# Values estimated by a neural network for materials that may not exist (not simulated directly)

With ML-DFT-r2SCAN, we obtain for a (100)-oriented surface of Ga15SbTe8I32 [No. 82] a specific surface energy of 0.11 J/m^2.
Calculations on a (210)-oriented surface of RbTaO3 (rubidium tantalate) [No. 221] with ML-r2SCAN+rVV10 yield a specific surface energy of 1.11 J/m^2.
Calculations on the (001) surface of Er2C2Te [C2/m] with ML-DFT-r2SCAN yield a specific surface energy of 0.63 J/m^2.
With ML-DFT-r2SCAN, we obtain for a (101)-oriented surface of LiZnTiNbN4 [No. 7] a specific surface energy of 1.43 J/m^2.